{"compound": "Be₂Mn₃S₈", "space_group": "C2/m, no. 12", "system": "(100) surface plane", "method": "ML-r²SCAN", "ionization energy [eV]": 6.2}
{"compound": "GaAs₁₋ₓSbₓ (x = 0.4375)/GaAs heterojunction, strained to Al₀.₆₈₇₅Ga₀.₃₁₂₅As (001)", "method": "ML-HSE06 + SOC", "remark": "this method failed a lab check", "electron barrier from the first layer into the second [eV]": -0.2}